Rough figures, taken from calculations and perturbed at random

compound, symmetry, case, method, remark, result
quartz (SiO2), P3221, H interstitial in the first coordination shell of the Zr-on-Si substitution, approximate HSE06, -, transition level above valence band (+1/-1) 4.75 eV
diamond cubic Si, -, B_Si substitution paired with a Zn atom occupying a Si site, approximate HSE06, at or just beyond a band edge in HSE06, thermodynamic charge transition level (+1/0) from the valence band 0.14 eV
θ-Al2O3, -, S interstitial in charge state 0, approximate HSE06, -, hopping barrier for long-range diffusion (along [0 1 0]) 0.58 eV
InGaZnO4, P2/m, "first-neighbour pair formed by substitutional Al on the Zn site and the Ga-on-Zn substitution, an ordered alloy", approximate HSE06, -, Fermi-level-dependent binding energy at the conduction band's bottom -0.14 eV
GaN, P63mc, "W_i with charge +3, wurtzite, unpaired electrons: 1", approximate r2SCAN, -, hopping barrier for long-range diffusion (within the (0 0 1) plane) 1.33 eV
CoSi2, Fm-3m, "Co-site Ge with an adjacent Co vacancy, fluorite-type", approximate r2SCAN, "In r2SCAN the search met a form with two or more host atoms on other elements' sites, 1.7 eV under the path's top", migration enthalpy (in all three dimensions) 3.14 eV
rutile SnO2, -, H_i defect next to Zn at a site normally held by Sn, approximate HSE06, -, binding energy (positive if they attract) (between neutral defects) 2.84 eV
monoclinic HfO2, -, Cu_i interstitial beside a Sn_Hf substitution, approximate HSE06, -, pair binding energy at total charge +2 0.06 eV
bixbyite In2O3, Ia-3, complex of an interstitial F atom and Mo occupying one In site at nearest-neighbour separation, approximate HSE06, F_i can rearrange into a lower defect, binding energy (positive if they attract) (Mo_In(+1) + F_i(-1) → Mo_In–F_i(0)) 1.15 eV
ZB GaAs, -, Li interstitial beside a C_As substitution, approximate HSE06, -, binding energy for all-neutral constituents 1.3 eV
β-Ga2O3, -, C_O-Sn_Ga pair, approximate HSE06, C_O–Sn_Ga(+5) may not be converged, reaction energy gain for C_O(+4) + Sn_Ga(+1) → C_O–Sn_Ga(+5) -0.47 eV
4H-SiC, P63mc, O at an interstitial site immediately neighbouring Si substituting for C, approximate HSE06, -, binding energy (positive if they attract) (Si_C(0) + O_i(-2) → Si_C–O_i(-2)) 0.29 eV
cubic Y2O3, -, Al on Y's site next to Si on Y's site, approximate HSE06, some electrons of Al_Y–Si_Y(-2) may be the host's own, E_C − ε(-1/-2) 0.31 eV
m-ZrO2, -, Nb on Zr's site next to a vacancy of Zr, approximate HSE06, the host may rearrange around Nb_Zr–v_Zr(+1); the host may rearrange around Nb_Zr–v_Zr(0), ε(+1/0) above the valence band maximum 1.49 eV
w-AlN, -, Zn substituting for Al directly beside H at an interstitial site, approximate HSE06, -, "complex binding energy, Zn_Al(-1) + H_i(-1) → Zn_Al–H_i(-2) 0.04 eV"
germanium, -, As on Ge's site next to S on Ge's site, approximate HSE06, -, binding energy (positive if they attract) (between neutral defects) 0.99 eV
zinc-blende SiGe, F-43m, "B_Si substitutional defect paired with a single O interstitial at nearest-neighbour distance, an ordered alloy", approximate HSE06, at or just beyond a band edge in HSE06, +1/-1 transition level relative to the CBM (downward) 1.32 eV
tetragonal SrTiO3, -, Na occupying one Sr site and the Na-on-Sr substitution side by side, approximate HSE06, "sensitive to the host's soft mode; the perfect host can distort, which the reference lacks", binding energy of the -2 complex -0.83 eV
cubic InP, F-43m, Sn on In's site next to Zn on In's site, approximate HSE06, -, Fermi-level-dependent binding energy at mid-gap 0.1 eV
ZnO, -, "-2 state of Mg_Zn bound to a nearest-neighbour Zn vacancy, wurtzite", approximate r2SCAN, -, migration energy (within the (0 0 1) plane) 1.22 eV
zinc-blende AlAs, F-43m, C substituting for As immediately neighbouring C on the As sublattice, approximate HSE06, -, binding energy (positive if they attract) (between neutral defects) -0.65 eV
2H-WSe2, P63/mmc, phosphorus substituting for selenium next to a H_i interstitial, approximate HSE06, -, binding energy (positive if they attract) (between neutral defects) 2.72 eV
HfZrO4, Pc, "Ga replacing a Hf atom paired with an extra, interstitial H atom, an ordered alloy", approximate HSE06, -, defect-pair binding energy for Ga_Hf(0) + H_i(+1) → Ga_Hf–H_i(+1) 0.38 eV
Y3Al5O12, Ia-3d, "C(O) diffusing via V(O) in charge state 0, garnet", approximate HSE06, -, hopping barrier for long-range diffusion (in all three dimensions) 2.92 eV